In2Ge3N4 (space group Cmc21, #36) by ML-r2SCAN meta-GGA -> ρ_calc 6.0 g/cc
ScCa2PO6 (space group P-1, #2) by ML-r2SCAN meta-GGA -> ρ_calc 3.8 g/cc
Cr5N6 (space group P63/mcm) by ML-HSE06 hybrid DFT -> ρ_calc 6.1 g/cc
GaBeAsSe (space group P2221, #17) by ML-r2SCAN+rVV10 -> ρ_calc 4.9 g/cc